# Estimates from a network trained on simulations (not first-principles results)

Task: estimate the ML-DFT-r2SCAN result for CaSi/ZnTe(001).
Answer: areal energy density of the interface -0.9 J/m²

Task: estimate the ML-r²SCAN+rVV10 result for amorphous La69Hf17Pd14 oxide (remark: a learned potential made the glass).
Answer: Young's modulus (Y) 87 GPa

Q: What does ML-r²SCAN+rVV10 with HSE06 band edges give for I-42d CuAlSe2(101) on Fm-3m GeTe(100)?
A: The valence band offset Ev(CuAlSe2) − Ev(GeTe) is -1.1 eV.

Q: What does an ML model of a dielectric-dependent hybrid+SOC give for the BaTi0.25Zr0.75O3/Y0.5La0.5LuO3 heterojunction on a (001) LaInO3 substrate (remark: this method failed a lab check)?
A: The valence band offset Ev(BaZr0.75Ti0.25O3) − Ev(La0.5Y0.5LuO3) is -0.6 eV.

Q: What does ML-r²SCAN+rVV10 give for amorphous Si50Al41La6Zn3 oxide (remark: a learned potential made the glass)?
A: The Young's modulus (Y) is 86 GPa.

Q: What does ML-DFT-r2SCAN give for GaThY (#139)?
A: The bulk elastic modulus is 63 GPa.

Q: What does ML-DFT-r2SCAN give for a dilute solid solution of iridium in iron (#213)?
A: The enthalpy of solution from the pure element is -0.3 eV.

Task: estimate the ML model of the study of a defect (r²SCAN+rVV10, against HSE06's band edges) result for substitutional lithium on the magnesium site (LiMg) in C20F28MgN2 (#2) (remark: further charges may be stable).
Answer: defect formation enthalpy at mid-gap EF under the growth conditions most favourable to the defect -1.0 eV